# Approximate values from a learned model for real and hypothetical materials

ML-r2SCAN meta-GGA gives Zr<sub>3</sub>AlS (space group Pmn2<sub>1</sub>, no. 31) a room-temperature resistivity of 73 micro-ohm cm.

ML-DFT (PBEsol) predicts that Be4CrFe2Pd (space group Amm2) has a room-temperature resistivity of 31 micro-ohm cm.

ML-r2SCAN meta-GGA predicts that NiCuAs (space group P4/nmm, no. 129) has a room-temperature resistivity of 20 micro-ohm cm.

ML-DFT (PBEsol) predicts that Fe4Pt5Cu (space group P4/mmm) has a room-temperature resistivity of 5 micro-ohm cm.

ML-r2SCAN meta-GGA gives BaIr<sub>2</sub>S<sub>2</sub> (space group I4/mmm, no. 139) a room-temperature resistivity of 55 micro-ohm cm.

ML-r2SCAN meta-GGA gives Ti<sub>11</sub>B<sub>24</sub>As (space group R-3m, no. 166) a room-temperature resistivity of 12 micro-ohm cm.

ML-r2SCAN meta-GGA gives NbVN (space group P4/nmm, no. 129) a room-temperature resistivity of 17 micro-ohm cm.

ML-r2SCAN meta-GGA predicts that CuNiFeKrS<sub>4</sub> (space group P-1, no. 2) has a room-temperature resistivity of 103 micro-ohm cm.

ML-PBEsol with spin–orbit coupling gives Np<sub>2</sub>Sc<sub>5</sub>Tl<sub>10</sub>Te<sub>12</sub>Pb<sub>4</sub> (space group Cmmm, no. 65) a room-temperature resistivity of 99 micro-ohm cm.

ML-r2SCAN meta-GGA predicts that Ti<sub>4</sub>NbN<sub>5</sub> (space group I4/m, no. 87) has a room-temperature resistivity of 26 micro-ohm cm.

ML-r2SCAN meta-GGA predicts that CaCu2Pd2 (space group Imma) has a room-temperature resistivity of 7 micro-ohm cm.

ML-r2SCAN meta-GGA predicts that Ca<sub>3</sub>GaSi<sub>2</sub>Hg<sub>3</sub> (space group P6<sub>3</sub>mc, no. 186) has a room-temperature resistivity of 56 micro-ohm cm.

ML-DFT (PBEsol) gives La<sub>6</sub>InGa<sub>2</sub>Au (space group C2/m, no. 12) a room-temperature resistivity of 206 micro-ohm cm.

ML-DFT (PBEsol) gives PuAl<sub>3</sub>Ni<sub>7</sub>Ir<sub>21</sub>Ru<sub>7</sub> (space group P1, no. 1) a room-temperature resistivity of 67 micro-ohm cm.

ML-r2SCAN meta-GGA gives YMg<sub>4</sub>Au (space group P2<sub>1</sub>/m, no. 11) a room-temperature resistivity of 26 micro-ohm cm.

ML-DFT (PBEsol) predicts that Fe<sub>2</sub>C (space group I4/mcm, no. 140) has a room-temperature resistivity of 23 micro-ohm cm.

ML-r2SCAN meta-GGA predicts that LaGa<sub>4</sub> (space group I4/mmm, no. 139) has a room-temperature resistivity of 28 micro-ohm cm.

ML-r2SCAN meta-GGA gives CeRu2P2 (space group I4/mmm) a room-temperature resistivity of 47 micro-ohm cm.

ML-r2SCAN meta-GGA gives V12Cr (space group R-3m) a room-temperature resistivity of 94 micro-ohm cm.

ML-r2SCAN meta-GGA predicts that La6Be23P (space group Fm-3m) has a room-temperature resistivity of 105 micro-ohm cm.

ML-DFT (PBEsol) predicts that Y<sub>2</sub>GeMo<sub>2</sub>Ru<sub>3</sub>Rh<sub>16</sub> (space group R-3m, no. 166) has a room-temperature resistivity of 37 micro-ohm cm.

ML-r2SCAN meta-GGA gives Fe7Ni (space group I4/mmm) a room-temperature resistivity of 9 micro-ohm cm.

ML-DFT (PBEsol) gives Ba<sub>2</sub>Co<sub>3</sub>Ge<sub>3</sub>BiB<sub>4</sub> (space group P312, no. 149) a room-temperature resistivity of 29 micro-ohm cm.

ML-r2SCAN meta-GGA predicts that LiNiGa<sub>2</sub> (space group Fm-3m, no. 225) has a room-temperature resistivity of 8 micro-ohm cm.

ML-DFT (PBEsol) predicts that Ti5V3GaN8 (space group P-6m2) has a room-temperature resistivity of 66 micro-ohm cm.

ML-r2SCAN meta-GGA gives NbPd<sub>2</sub>Se<sub>3</sub> (space group P2<sub>1</sub>/m, no. 11) a room-temperature resistivity of 143 micro-ohm cm.

ML-r2SCAN meta-GGA predicts that Zr<sub>8</sub>C<sub>5</sub> (space group P-4m2, no. 115) has a room-temperature resistivity of 46 micro-ohm cm.

ML-r2SCAN meta-GGA predicts that SmNi2Si2 (space group I4/mmm, tetragonal) has a room-temperature resistivity of 17 micro-ohm cm.

ML-r2SCAN meta-GGA predicts that MnSi<sub>4</sub>C (space group Fm-3m, no. 225) has a room-temperature resistivity of 39 micro-ohm cm.

ML-r2SCAN meta-GGA gives As<sub>6</sub>Ir<sub>2</sub>Ru (space group P4/mmm, no. 123) a room-temperature resistivity of 38 micro-ohm cm.

ML-r2SCAN meta-GGA predicts that Nb<sub>3</sub>CuNi<sub>2</sub>Te<sub>6</sub> (space group Immm, no. 71) has a room-temperature resistivity of 127 micro-ohm cm.

ML-r2SCAN meta-GGA predicts that Co2CrB2 (space group P4/mbm) has a room-temperature resistivity of 39 micro-ohm cm.